These calculated values have been blurred a little, so none is exact.

The entry for a pair made of aluminum at the zirconium position and an oxygen vacancy (Al_Zr–V_O) in m-ZrO2 records the approximate r²SCAN binding energy (positive if they attract) (Al_Zr(-1) + v_O(0) → Al_Zr–v_O(-1)) as -0.1 eV.
Modelling cubic SrS(100) covered by cubic MgTe2(100) with approximate r²SCAN+rVV10 with HSE06 band edges, one finds that the valence offset (film less substrate) is 0.4 eV.
According to approximate r²SCAN with HSE06 band edges, the hole barrier for AlGaSb2(001) contacted by IrSn (remark: this method failed its lab check) equals 0.78 eV.
The approximate r²SCAN result for the upper bound on the migration barrier (in all three dimensions) of interstitial magnesium diffusion in wurtzite AlN (P63mc, #186, 2+ charge state) is 2.6 eV.
The approximate r²SCAN prediction for the lowest energy found relative to the nearest pair (charge +1, 5.68 Å apart) of a pair made of substitutional gallium and substitutional sulfur (Ga_Ge–S_Ge) in diamond-cubic Ge (Fd-3m, #227) is 0.8 eV.
